Learned estimates of DFT results for real and hypothetical materials (not simulated directly).

Compound  Functional  Remark  Density ρ [g/cc]
amorphous Al0.65Zr0.26B0.09O1.42N0.14  ML-r²SCAN+rVV10  a learned potential made the glass  3.8
amorphous Ta75Si25  ML-r²SCAN  a learned potential made the glass  14.0
amorphous As52In26Al15Zn7 oxide  ML-r²SCAN+rVV10  a learned potential made the glass  4.9
amorphous Fe82La11Hf7 oxynitride with 19% N  ML-r²SCAN+rVV10  a learned potential made the glass  5.9
amorphous Sb44Zr17S39  ML-r²SCAN+rVV10  a learned potential made the glass  4.9
amorphous B17P83 (at.%)  ML-r²SCAN  a learned potential made the glass  3.3
amorphous SiO2–BaO (82 mol% SiO2, 18 mol% BaO)  ML-r²SCAN+rVV10  a learned potential made the glass  3.0
amorphous Zr0.77B0.23O1.37N0.34  ML-r²SCAN+rVV10  a learned potential made the glass  5.0
amorphous TiO2–La2O3–Nb2O5–Al2O3 (75.8 mol% TiO2, 14.9 mol% La2O3, 6.8 mol% Nb2O5, 2.5 mol% Al2O3)  ML-r²SCAN+rVV10  a learned potential made the glass  4.7
amorphous Pt69Ge17Ta14 oxide  ML-r²SCAN+rVV10  a learned potential made the glass  7.2
amorphous TiO2–HfO2–ZnO–Al2O3 (47.4 mol% TiO2, 36.8 mol% HfO2, 10.5 mol% ZnO, 5.3 mol% Al2O3)  ML-r²SCAN+rVV10  a learned potential made the glass  6.2
amorphous Ge7Te19Se74 (at.%)  ML-r²SCAN+rVV10  a learned potential made the glass  4.6
amorphous Na2O–Bi2O3–GeO2–SiO2 (55.8 mol% Na2O, 10.8 mol% Bi2O3, 20 mol% GeO2, 13.3 mol% SiO2)  ML-r²SCAN+rVV10  a learned potential made the glass  4.2
amorphous Nb57Ni43 oxide  ML-r²SCAN+rVV10  a learned potential made the glass  4.8
amorphous Fe77Y4B15P4 (at.%)  ML-r²SCAN  a learned potential made the glass  7.1
amorphous Zn72Co12Ge11Si5 oxide  ML-r²SCAN+rVV10  a learned potential made the glass  5.2
amorphous Si0.75Al0.25O0.75N0.75  ML-r²SCAN+rVV10  a learned potential made the glass  2.9
amorphous Sb39Ge19S26Te16  ML-r²SCAN+rVV10  a learned potential made the glass  5.0
amorphous Ta73Ga24Sb3 oxide  ML-r²SCAN+rVV10  a learned potential made the glass  7.0
amorphous La2O3–TiO2–Y2O3 (35 mol% La2O3, 54 mol% TiO2, 10.9 mol% Y2O3)  ML-r²SCAN+rVV10  a learned potential made the glass  5.4
amorphous Hf41As35In4Te20  ML-r²SCAN+rVV10  a learned potential made the glass  9.2
amorphous Ni60Zr31N9 (at.%)  ML-r²SCAN  a learned potential made the glass  7.9
amorphous Si30As35Te35 (at.%)  ML-r²SCAN+rVV10  a learned potential made the glass  4.4
amorphous Si0.92Zr0.08O1.74N0.17  ML-r²SCAN+rVV10  a learned potential made the glass  2.5
amorphous Co66N34  ML-r²SCAN  a learned potential made the glass  7.2
amorphous SnO2–MgO–Ga2O3–In2O3 (63 mol% SnO2, 26.5 mol% MgO, 6.1 mol% Ga2O3, 4.4 mol% In2O3)  ML-r²SCAN+rVV10  a learned potential made the glass  5.9
amorphous Si0.75Y0.19La0.06O0.75N0.75  ML-r²SCAN+rVV10  a learned potential made the glass  3.6
amorphous Sb45Te37Se18 (at.%)  ML-r²SCAN+rVV10  a learned potential made the glass  5.7
amorphous Fe79Zr12P9 (at.%)  ML-r²SCAN  a learned potential made the glass  7.3
amorphous Pd39B54P7 (at.%)  ML-r²SCAN  a learned potential made the glass  7.1
amorphous As19Sb7Al39Se35  ML-r²SCAN+rVV10  a learned potential made the glass  4.2
amorphous Al2O3–ZnO–CaO (44.9 mol% Al2O3, 44.9 mol% ZnO, 10.1 mol% CaO)  ML-r²SCAN+rVV10  a learned potential made the glass  3.7